Predictions of a model fitted to DFT for known or invented materials:

* In0.25Al0.4375Ga0.3125N/AlN interface, pseudomorphic on Al0.1875Ga0.8125N(10−10): ML-HSE06 + SOC (remark: this method failed a lab check) CBM of the second layer relative to the first layer 1.42 eV
* ZnCdSe (18.75% Zn)/Zn0.5Mg0.5Se0.5Te0.5 interface, pseudomorphic on Hg0.0625Cd0.9375Se(110): ML-HSE06 + SOC (remark: this method failed a lab check) CBM of the second layer relative to the first layer 1.01 eV